Machine-learning estimates, not calculations

| formula | space group | system | method | migration barrier [eV] |
|---|---|---|---|---|
| SiC | F-43m | Fe migration by the vacancy mechanism, 3C, on C's site, paired with a vacancy of C, charge +1 | estimated r²SCAN | 5.63 |
| ZrO2 | P4_2/nmc | diffusion of interstitial nitrogen, tetragonal, charge state +1 | ML-r²SCAN | 1.22 |
| MgO | Fm-3m | diffusion of interstitial arsenic, rock-salt, charge state 0 | surrogate HSE | 0.49 |
| Ag | Fm-3m | Mg migration by the vacancy mechanism, fcc, on Ag's site, paired with a vacancy of Ag | ML-predicted r²SCAN | 0.58 |
| ZnTe | F-43m | diffusion of interstitial boron, zinc-blende, charge state 0 | ML-predicted r²SCAN | 0.67 |
| Al2O3 | R-3c | Ta migration by the vacancy mechanism, corundum, on Al's site, paired with a vacancy of Al, charge -3 | ML-estimated r²SCAN | 2.79 |
| GaAs | F-43m | Al migration by the interstitial mechanism, zinc-blende, charge 0 | estimated HSE | 1.24 |
| GaP | F-43m | diffusion of interstitial germanium, zinc-blende, charge state +4 | ML-r²SCAN | 1.93 |
| SnO | P4/nmm | diffusion of interstitial antimony, tetragonal, charge state -1 | ML-r²SCAN | 0.89 |
| Mo | Im-3m | diffusion of molybdenum-site beryllium via molybdenum vacancies, bcc | estimated r²SCAN | 1.31 |
| GaN | P6_3mc | diffusion of interstitial copper, wurtzite, charge state +2 | estimated r²SCAN | 0.89 |
| ZnO | P63mc | vanadium migration by the interstitial mechanism, wurtzite, charge +1 | ML-predicted r²SCAN | 1.03 |
| AlAs | F-43m | diffusion of interstitial sulfur, zinc-blende, charge state +2 | surrogate HSE | 1.36 |